Rough figures, taken from calculations and perturbed at random.

Density functional theory with approximate r2SCAN+rVV10 with HSE06 band edges puts the n-type barrier height for 1L phosphorene on a NbC(100) electrode (remark: this method failed a lab check: a barrier's change between two contacts, against spectra) at 0.29 eV.
The approximate r2SCAN with hybrid band edges prediction for the conduction band offset (Sm0.9Nb0.1O1.6 minus GaN) of the amorphous Sm0.9Nb0.1O1.6–GaN interface (remark: a learned potential made the glass; this method failed a lab check: barrier for electrons; 4f levels left out) is 1.34 eV.
Entry for Co(0001) deposited on thortveitite-structured Sc2Si2O7(110): approximate r2SCAN+rVV10 with HSE06 band edges n-type barrier height = about 1.92 eV.
The short answer is that the approximate r2SCAN+rVV10 with HSE06 band edges n-type barrier height for Sb(0001) deposited on scheelite-structured CaMoO4(001) is about 1.0 eV.
[approximate r2SCAN+rVV10 with HSE06 band edges] The n-type barrier height for trigonal Te(10-10) with a tetragonal Zr2Ni(101) overlayer (remark: this method failed a lab check: a barrier's change between two metals on one substrate) is about 0.55 eV.
Note on the Ni3Sb/N-terminated diamond(111) interface (remark: this method failed its lab check): n-type barrier height with approximate r2SCAN with HSE06 band edges is about 1.75 eV.
Checked the approximate r2SCAN with HSE06 band edges n-type barrier height for the TiCu2Al/InAlAs2(001) interface (remark: this method failed its lab check) and got about 0.6 eV.
Within the approximate r2SCAN with HSE06 band edges approximation, the n-type barrier height for AuCu on CdS(0001) (remark: this method failed its lab check) takes the value about 0.5 eV.
Q: What is the approximate r2SCAN with HSE06 band edges n-type barrier height for VP4 on AlGaAs2(001) (remark: this method failed its lab check)? A: 1.0 eV.
If you need the n-type barrier height for tetragonal HgCdTe2(100) [zincblende (110)] with a pyrite-type CuS2(110) overlayer (remark: this method failed a lab check: a barrier's change between two metals on one substrate), approximate r2SCAN+rVV10 with HSE06 band edges gives 0.04 eV.
The approximate r2SCAN+rVV10 with HSE06 band edges value of the n-type barrier height for Ga(010) deposited on orthorhombic perovskite-structured CaTiO3(001) is about 0.5 eV.
In this work, the n-type barrier height for NbIr on α-Ga2O3(11-20) (remark: this method failed its lab check) at the approximate r2SCAN with HSE06 band edges level is 1.0 eV.
The approximate r2SCAN+rVV10 with HSE06 band edges functional places the n-type barrier height for Au(111) deposited on β-NaFeO2-structured LiGaO2(100) at about 2.3 eV.
Property: n-type barrier height; system: Pm-3n V3Sb(110) on Pnma SrY2O4(001) (remark: this method failed a lab check: a barrier's change between two metals on one substrate); approximate r2SCAN+rVV10 with HSE06 band edges value: 0.29 eV.
For a system consisting of orthorhombic YCuS2(100) with a hexagonal Nd(0001) overlayer (remark: this method failed a lab check: a barrier's change between two metals on one substrate; 4f levels left out), the approximate r2SCAN+rVV10 with HSE06 band edges n-type barrier height is 0.26 eV.
The approximate r2SCAN+rVV10 with HSE06 band edges prediction for the n-type barrier height of AgMg(110) deposited on ZrO2(111) (baddeleyite type) is 0.38 eV.
